At the ML-r2SCAN+rVV10 level, In15P5S9O6 (space group I-4) shows an estimated band gap Eg of 1.04 eV.
According to ML-r²SCAN, TcRe3C2 (space group P-3m1, no. 164) has an estimated band gap Eg of 0.00 eV.
At the ML-r²SCAN level, LiPaP2O8 (space group C2/m, no. 12) shows an estimated band gap Eg of 2.83 eV.
According to ML-r2SCAN+rVV10, Rb4Gd3Ag3Ge2Br24 (space group P-1) has an estimated band gap Eg of 1.35 eV.